Estimated by a model fitted to DFT

[surrogate hybrid DFT (HSE06)] monoclinic HfO2 (P21/c), Sn on Hf's site next to interstitial H (remark: shallow levels aren't counted): (−1/+1) defect level above the top of the valence band = 3.9 eV
[ML-estimated hybrid DFT (HSE06)] monoclinic zirconium(IV) oxide (P21/c, No. 14), N-Se pair (N_{i}–Se_{O}): E_bind for Se_{O}× + N_{i}′′ -> (Se_{O}-N_{i})′′ (positive if bound) = 0.16 eV
[surrogate DFT (r2SCAN)] carborundum (SiC) (F-43m, No. 216), O–vacancy pair moving on the C sublattice, 3C, q = 0: migration barrier = 4.09 eV
[estimated hybrid DFT (HSE06)] α-Al2O3 (R-3c), Ca on Al's site next to interstitial O: E_bind for Ca_{Al}′ + O_{i}′′ -> (Ca_{Al}-O_{i})′′′ (positive if bound) = -0.12 eV